Learned estimates of DFT results for real and hypothetical materials

According to ML-r2SCAN+rVV10, melt-quenched amorphous Si-Ti-Hf-O (cation ratio Si:Ti:Hf = 73:22:5) (remark: a learned potential made the glass) has an elastic modulus (E) of 65 GPa.